Calculated results with some random noise added

Formula & Case & Theory & Thermodynamic 0/-1 level above the valence band [eV] \\
\hline
ferroelectric orthorhombic HfO2 & Sr at a Hf site beside a Sc_Hf substitution & approximate HSE06 & 0.73 \\